Approximate values: calculated results with some random noise added.

Within the approximate DFT-HSE06 approximation, the metastable acceptor level (0/−) below E$_c$ for Ca on Y's site next to interstitial H in cubic Y2O3 (Ia-3) takes the value 0.3 eV.
Question: For Mg$_{\mathrm{Zr}}$ in monoclinic zirconia, what is the metastable acceptor level (0/−) below E$_c$ in approximate DFT-HSE06? Answer: about 3.83 eV.
For the metastable acceptor level (0/−) below E$_c$ for the (As$_{\mathrm{Ge}}$ + Si$_{\mathrm{Ge}}$) complex in rutile germanium dioxide, the approximate DFT-HSE06 value is 0.65 eV.
Using approximate DFT-HSE06, we find that the metastable double donor level (2+/+) below E$_c$ for the (Sb$_{\mathrm{Si}}$ + F$_{\mathrm{i}}$) complex in silicon is 0.55 eV.
Going by approximate DFT-HSE06, the metastable donor level (+/0) below E$_c$ for the (H$_{\mathrm{i}}$ + O$_{\mathrm{i}}$) complex in hexagonal lanthanum oxide (P$\bar{3}$m1) should be about 2.98 eV.
Question: For N on O's site next to W on In's site in bixbyite In2O3 (Ia-3), what is the metastable transition level (4+/3+) below E$_c$ in approximate DFT-HSE06? Answer: 1.69 eV.
[approximate DFT-HSE06] The metastable triple acceptor level (2−/3−) below E$_c$ for the (V$_{\mathrm{Ge}}$ + H$_{\mathrm{i}}$) complex in hexagonal germanium dioxide (remark: v_Ge–H_i(-3) may not be converged; v_Ge–H_i can rearrange into a lower defect) is about 1.48 eV.
When the (La$_{\mathrm{Zr}}$ + Y$_{\mathrm{Hf}}$) complex in HZO (Pc, ordered alloy structure) is treated with approximate DFT-HSE06, the metastable acceptor level (0/−) below E$_c$ is 4.29 eV.
According to approximate DFT-HSE06, the metastable transition level (4+/3+) below E$_c$ for the (C$_{\mathrm{O}}$ + La$_{\mathrm{Zr}}$) complex in HZO (Pc, ordered alloy structure) (remark: the host may rearrange around C_O–La_Zr(+3)) equals 4.2 eV.
In this work, the metastable transition level (5+/4+) below E$_c$ for the (N$_{\mathrm{O}}$ + Ta$_{\mathrm{Sn}}$) complex in tetragonal rutile tin dioxide at the approximate DFT-HSE06 level is 3.25 eV.
Here the metastable double donor level (2+/+) below E$_c$ for the (Si$_{\mathrm{Ga}}$ + V$_{\mathrm{As}}$) complex in gallium arsenide (remark: Si_Ga–v_As can rearrange into a lower defect) is given by approximate DFT-HSE06 as about 0.2 eV.
Turning to the (B$_{\mathrm{Be}}$ + H$_{\mathrm{i}}$) complex in wurtzite beryllium oxide (P6$_3$mc), the approximate DFT-HSE06 metastable acceptor level (0/−) below E$_c$ amounts to about 1.25 eV.
With the approximate DFT-HSE06 functional, the metastable acceptor level (0/−) below E$_c$ for F$_{\mathrm{O}}$ in zircon (ZrSiO$_4$) (remark: the host may rearrange around F_O(-1)) works out to about 1.65 eV.
The approximate DFT-HSE06 functional places the metastable double acceptor level (−/2−) below E$_c$ for the (Si$_{\mathrm{Sc}}$ + Si$_{\mathrm{Sc}}$) complex in C-type scandium oxide at about 0.68 eV.
For S on O's site next to Zr on Hf's site in monoclinic HfO2 (P21/c), the metastable transition level (5+/4+) below E$_c$ expected from approximate DFT-HSE06 is about 5.70 eV.
For the (N$_{\mathrm{O}}$ + N$_{\mathrm{O}}$) complex in beta-gallium oxide (C2/m), we find the approximate DFT-HSE06 metastable donor level (+/0) below E$_c$ to be about 2.83 eV.
